# Surrogate-model predictions

[ML-r²SCAN+rVV10] Pt2Si (101) (ThH2 type)–Nb (110) interface (remark: this method failed a lab check): work of separation (WoS) = 3.88 J/m²
[ML-r²SCAN+rVV10] triclinic Br6 K2 Na1 Y1 (space group No. 2): hole effective mass = 4.2 m₀
[ML-r²SCAN+rVV10 with HSE06 band edges] tetragonal Bi2OS2 (001)/trigonal SiO2 (10-10) interface: VBO (Bi2OS2 relative to SiO2) = 3.07 eV
[ML-r²SCAN] GaLu on amorphous ZrO2 (remark: a learned potential made the glass): work of separation with slabs frozen at the interface geometry = 3.68 J/m²
[ML-r²SCAN with HSE06 band edges] tetragonal Bi1 Ga1 Pt2 Zr2 (space group No. 122), Mn_Bi center (remark: further charges may be stable): trap level E_t − E_v (-1/0) = 0.29 eV
[ML-r²SCAN] amorphous Pb91Ta9 oxide (remark: a learned potential made the glass): ΔE_form = -1.41 eV/atom
[ML-r²SCAN+rVV10] a-Al21.3Si15.8La5.5O28.7N28.7 (remark: a learned potential made the glass): E = 157 GPa
[ML-r²SCANh] orthorhombic Ba5 In1 O13 Si2 Ta1 (space group No. 48): formation enthalpy = -3.12 eV/atom
[ML-r²SCAN+rVV10] orthorhombic Ca1 Li1 P1 (space group No. 62): isotope-pure κ_ph at T = 300 K, averaged over directions (BTE, r2SCAN) = 5.8 W/(m·K)
[ML-r²SCAN+rVV10] rhombohedral Sr2NBr (10-14) grown on orthorhombic CoAsS (100), fit 2 (remark: this method failed a lab check): work of interfacial separation = 1.06 J/m²
[ML-r²SCAN on a learned potential's paths] tetragonal Be4 In1 Nb2 Rh7 Y1 (space group No. 137), beryllium diffusion via vacancies, path: the easiest: activation barrier for hopping = 1.96 eV
[ML-r²SCAN] orthorhombic Ca10 Cd4 Y5 Zn6 (space group No. 59): formation enthalpy = -0.25 eV/atom